Properties predicted by machine learning for known or invented materials:

With ML-HSE06, we obtain for amorphous Ta55Si26Mg19 oxynitride with 40% N (remark: a learned potential made the glass) a predicted gap with tail states of 3.30 eV.
Calculations on glassy As27Si17Se56 with ML-r2SCAN+D3 (remark: a learned potential made the glass) yield a predicted gap without tail states of 1.97 eV.
Calculations on glassy Sc0.93Ti0.07O1.234N0.201 with ML-r2SCAN (remark: a learned potential made the glass) yield a predicted gap with tail states of 2.93 eV.
With ML-HSE06, we obtain for glassy As52Ge10Te35Se3 (remark: a learned potential made the glass) a predicted gap without tail states of 1.47 eV.
Calculations on amorphous Si78Sc22 oxynitride with 30% N with ML-HSE06 (remark: a learned potential made the glass) yield a predicted gap with tail states of 4.34 eV.
With ML-HSE06, we obtain for glassy 63.8Al2O3–27.6SiO2–8.6Ta2O5 (mol%) (remark: a learned potential made the glass) a predicted gap with tail states of 5.25 eV.
Calculations on glassy 55Al2O3–45GeO2 (mol%) with ML-r2SCAN (remark: a learned potential made the glass) yield a predicted gap with tail states of 3.79 eV.
With ML-r2SCAN+D3, we obtain for amorphous As51Te49 (remark: a learned potential made the glass) a predicted gap without tail states of 1.03 eV.
Calculations on amorphous Si88Ti12 oxide with ML-r2SCAN (remark: a learned potential made the glass) yield a predicted gap with tail states of 4.03 eV.
Calculations on amorphous Si97Mg3 oxynitride with 12% N with ML-HSE06 (remark: a learned potential made the glass) yield a predicted gap with tail states of 5.14 eV.
With ML-HSE06, we obtain for glassy 98SiO2–2Al2O3 (mol%) (remark: a learned potential made the glass) a predicted gap with tail states of 6.26 eV.
With ML-HSE06, we obtain for amorphous Ga12S88 (remark: a learned potential made the glass) a predicted gap without tail states of 2.54 eV.
With ML-HSE06, we obtain for amorphous Si52Al40Ti8 oxynitride with 24% N (remark: a learned potential made the glass) a predicted gap with tail states of 3.44 eV.
Calculations on glassy 64Al2O3–22Sc2O3–14Ta2O5 (mol%) with ML-r2SCAN (remark: a learned potential made the glass) yield a predicted gap with tail states of 4.02 eV.
Calculations on glassy 65.7SiO2–33.3TiO2–1La2O3 (mol%) with ML-r2SCAN (remark: a learned potential made the glass) yield a predicted gap with tail states of 3.39 eV.
With ML-HSE06, we obtain for amorphous As55Al28Y17 oxide (remark: a learned potential made the glass) a predicted gap with tail states of 4.85 eV.
Calculations on glassy 59.5Al2O3–34.7MgO–5.8Sc2O3 (mol%) with ML-r2SCAN (remark: a learned potential made the glass) yield a predicted gap with tail states of 3.99 eV.
Calculations on amorphous La55Si40Y5 oxide with ML-HSE06 (remark: a learned potential made the glass) yield a predicted gap with tail states of 5.56 eV.
With ML-HSE06, we obtain for amorphous Se63Ta37 oxide (remark: a learned potential made the glass) a predicted gap with tail states of 4.23 eV.
With ML-HSE06, we obtain for glassy Mg0.54Si0.35Y0.11O1.111N0.196 (remark: a learned potential made the glass) a predicted gap with tail states of 4.33 eV.
Calculations on glassy 26.5Sc2O3–25Ta2O5–48.5SiO2 (mol%) with ML-r2SCAN (remark: a learned potential made the glass) yield a predicted gap with tail states of 3.94 eV.
With ML-r2SCAN+D3, we obtain for glassy As26Si13Te61 (remark: a learned potential made the glass) a predicted gap without tail states of 1.12 eV.
Calculations on amorphous As50Si15S25Te10 with ML-r2SCAN+D3 (remark: a learned potential made the glass) yield a predicted gap without tail states of 1.58 eV.
With ML-r2SCAN, we obtain for amorphous As58Y22La20 oxide (remark: a learned potential made the glass) a predicted gap with tail states of 3.76 eV.
With ML-HSE06, we obtain for amorphous Al79Si21 oxide (remark: a learned potential made the glass) a predicted gap with tail states of 5.41 eV.
With ML-r2SCAN, we obtain for amorphous Si37La37Sc18Mg8 oxynitride with 13% N (remark: a learned potential made the glass) a predicted gap with tail states of 3.52 eV.
With ML-HSE06, we obtain for glassy Si0.71Y0.29O1.259N0.397 (remark: a learned potential made the glass) a predicted gap with tail states of 4.70 eV.
With ML-r2SCAN, we obtain for amorphous Al40Sr31Y29 oxide (remark: a learned potential made the glass) a predicted gap with tail states of 3.87 eV.
Calculations on glassy Si0.83Y0.13Sc0.04O1.369N0.364 with ML-r2SCAN (remark: a learned potential made the glass) yield a predicted gap with tail states of 3.67 eV.
With ML-HSE06, we obtain for amorphous Se47Sr42Ta11 oxynitride with 25% N (remark: a learned potential made the glass) a predicted gap with tail states of 3.60 eV.
Calculations on glassy Ge15Mg12S53Te20 with ML-r2SCAN+D3 (remark: a learned potential made the glass) yield a predicted gap without tail states of 1.66 eV.
Calculations on glassy As23Si12Se7Te58 with ML-HSE06 (remark: a learned potential made the glass) yield a predicted gap without tail states of 1.53 eV.